In place of calculations or measurements, all entries below give a machine-learned model's estimate of what the named method would yield. Some random noise has been added.

The predicted pairwise binding energy for a complex of Sn on the Ti sublattice and a single S atom replacing O at nearest-neighbour separation in rutile TiO2 (remark: all defects neutral), using estimated HSE06, is 0.2 eV.
Estimated HSE06 | a single Sn2InV defect in silicon | full dissociation energy (cost of separating the cluster into a vacancy and individual dopants, all neutral) | 3.6 eV
The binding energy (neutral pair relative to its separate neutral parts, positive if bound) for Nb substituting for Si and an interstitial B atom on neighbouring sites in SiGe, ordered as zinc blende (the real alloy is random), according to estimated HSE06, is 1.76 eV.
Note on Ta at an interstitial site added to the vacancy-dopant cluster In3V in Ge (Fd-3m): neutral-interstitial binding energy with estimated HSE06 is 2.0 eV.
